Surrogate-model predictions.

At the ML-DFT (r2SCAN) level, Bi(HF)(HfF4)2F (space group #11) shows an effective mass of a hole (m*_h) of 4.5 m0.
At the ML-r²SCAN+U+rVV10 level, NiTeO4 (space group #10) shows an effective mass of a hole (m*_h) of 3.04 m0.
At the ML-DFT (r2SCAN) level, RbNp(SbO4)2 (space group P-3) shows an effective mass of a hole (m*_h) of 11.5 m0.
According to ML-DFT (r2SCAN), Ba7Ta16TcO48 (space group #12) has an effective mass of a hole (m*_h) of 28.0 m0.
According to ML-DFT (r2SCAN), Ca4Nd2Nb2TeO15 (space group #8) has an effective mass of a hole (m*_h) of 4.4 m0.
At the ML-DFT (r2SCAN) level, BaY2SnO6 (space group #148) shows an effective mass of a hole (m*_h) of 2.55 m0.
At the ML-DFT (r2SCAN) level, Ba2Ta6O15(TeO3)2 (space group #12) shows an effective mass of a hole (m*_h) of 4.4 m0.
According to ML-DFT (r2SCAN), Sr4Ru2WO12 (space group R-3) has an effective mass of a hole (m*_h) of 4.7 m0.
At the ML-DFT (r2SCAN) level, Na4Mg2SnGe (space group #2) shows an effective mass of a hole (m*_h) of 0.45 m0.
According to ML-DFT (r2SCAN), RbTi3V3HSO9 (space group #29) has an effective mass of a hole (m*_h) of 11.5 m0.
According to ML-DFT (r2SCAN), K2W3O8(TeO3)2 (space group #2) has an effective mass of a hole (m*_h) of 5.0 m0.
At the ML-r²SCAN+rVV10 level, Na6BeV3Cl20 (space group #41) shows an effective mass of a hole (m*_h) of 9.3 m0.
At the ML-r²SCAN+U+rVV10 level, KCaCrF6 (space group #163) shows an effective mass of a hole (m*_h) of 44 m0.
At the ML-r²SCAN+U+rVV10 level, LiPuO3 (space group R-3m) shows an avg. m_h* of 4.0 m0.
According to ML-DFT (r2SCAN), K2TlPuO6 (space group Fm-3m) has an effective mass of a hole (m*_h) of 2.14 m0.
At the ML-DFT (r2SCAN) level, K2InGaO4 (space group #182) shows an effective mass of a hole (m*_h) of 3.8 m0.
At the ML-DFT (r2SCAN) level, SnAl2O4 (space group Fd-3m) shows an effective mass of a hole (m*_h) of 1.52 m0.
At the ML-DFT (r2SCAN) level, RbNa2SnH18Ir3Pb2 (space group #2) shows an effective mass of a hole (m*_h) of 1.98 m0.
At the ML-r²SCAN+rVV10 level, K(NH3)2I (space group #15) shows an effective mass of a hole (m*_h) of 3.8 m0.
According to ML-DFT (r2SCAN), Y6Mg5Si2Se16S2 (space group #4) has an effective mass of a hole (m*_h) of 2.17 m0.
According to ML-r²SCAN+rVV10, Rb2Tl3Br5 (space group C2/m) has an effective mass of a hole (m*_h) of 1.81 m0.
According to ML-r²SCAN+rVV10, CsKVSeAu2 (space group #12) has an effective mass of a hole (m*_h) of 2.52 m0.
At the ML-r²SCAN+rVV10 level, C12H18BaN8O10 (space group #5) shows an effective mass of a hole (m*_h) of 11.6 m0.
According to ML-DFT (r2SCAN), Na4Y3LaTe8 (space group P-1) has an effective mass of a hole (m*_h) of 0.63 m0.